Estimated by a model fitted to DFT

* V2C(111) [Pbcn] on a Mo5Si3(110) [I4/mcm] substrate: surrogate r²SCAN+rVV10 work of separation 4.41 J/m²
* Sm(0001) [P63/mmc] on a Pm(0001) [P63/mmc] substrate: surrogate r²SCAN+rVV10 work of separation 2.12 J/m²
* Tm(10-10) [P63/mmc] on a TiO2(100) [P42/mnm] substrate: surrogate r²SCAN+rVV10 (remark: this method failed a lab check: work of separation) work of separation 3.01 J/m²
* Os(10-11) [P63/mmc] on a Dy(10-11) [P63/mmc] substrate: surrogate r²SCAN+rVV10 work of separation 4.31 J/m²
* NbAs(103) [I41md] on a K2PtS2(011) [Immm] substrate: surrogate r²SCAN+rVV10 (remark: this method failed a lab check: work of separation) work of separation 0.46 J/m²
* Zr5Al3C(10-10) [P63/mcm] on a Ni2Si(101) [Pnma] substrate: surrogate r²SCAN+rVV10 work of separation 3.79 J/m²
* Ti5Si3(10−10) with a Be(0001) overlayer: surrogate r²SCAN+rVV10 (remark: this method has passed no lab check, and failed one on pairs that react) work of separation 3.15 J/m²
* R-3m RbHoSe2(10-14) on Cmm2 V2MoO8(010): surrogate r²SCAN+rVV10 work of separation 0.97 J/m²
* LaPb3(111) [Pm-3m] on an InGaO3(0001) [P63/mmc] substrate: surrogate r²SCAN+rVV10 (remark: this method failed a lab check: work of separation) work of separation 1.09 J/m²
* Ti2O(01-11) [P-3m1] on a NaLuS2(10-14) [R-3m] substrate: surrogate r²SCAN+rVV10 (remark: this method failed a lab check: work of separation) work of separation 1.07 J/m²
* Tb(0001) [P63/mmc] on a K3Bi(10-10) [P63/mmc] substrate: surrogate r²SCAN+rVV10 (remark: this method failed a lab check: work of separation) work of separation 0.74 J/m²
* ZrRh3(100) [Pm-3m] on a CrB4(100) [Pnnm] substrate: surrogate r²SCAN+rVV10 work of separation 5.8 J/m²
* CaZn2P2(0001) [P-3m1] on an Y2Si2O7(110) [C2/m] substrate: surrogate r²SCAN+rVV10 work of separation 0.98 J/m²
* B2O3(01−11) with a K(110) overlayer: surrogate r²SCAN+rVV10 (remark: this method failed a lab check: a work of adhesion's change between two substrates) work of separation 0.53 J/m²
* W(100) [Im-3m] on a Nb2C(100) [Pnma] substrate: surrogate r²SCAN+rVV10 work of separation 5.86 J/m²
* P213 RhSi(110) on Fm-3m Mg2Sn(110): surrogate r²SCAN+rVV10 (remark: this method failed a lab check: work of separation) work of separation 1.9 J/m²
* YTaO4(001) [P2/c] on a NaMgF3(001) [Pnma] substrate: surrogate r²SCAN+rVV10 work of separation 1.31 J/m²
* TiGe2(001) [Fddd] on a CsBr(100) [Pm-3m] substrate: surrogate r²SCAN+rVV10 (remark: this method failed a lab check: work of separation) work of separation 0.43 J/m²
* TiC(100) [Fm-3m] on a ZnGa2O4(100) [Fd-3m] substrate: surrogate r²SCAN+rVV10 (remark: this method failed a lab check: work of separation) work of separation 1.49 J/m²
* I41/amd Mo2N(001) on Fm-3m CaS(100): surrogate r²SCAN+rVV10 (remark: this method failed a lab check: work of separation) work of separation 0.98 J/m²
* Pt3Ge(112) [I4/mcm] on a FePt(100) [P4/mmm] substrate: surrogate r²SCAN+rVV10 work of separation 3.9 J/m²
* Ti4O5(100) [I4/m] on a Pt(110) [Fm-3m] substrate: surrogate r²SCAN+rVV10 work of separation 4.34 J/m²
* TiAl3(112) [I4/mmm] on an Ir2Si(001) [Pnma] substrate: surrogate r²SCAN+rVV10 work of separation 4.31 J/m²
* Pd2Si(0001) with an Au(111) overlayer: surrogate r²SCAN+rVV10 (remark: this method has passed no lab check, and failed one on pairs that react) work of separation 2.34 J/m²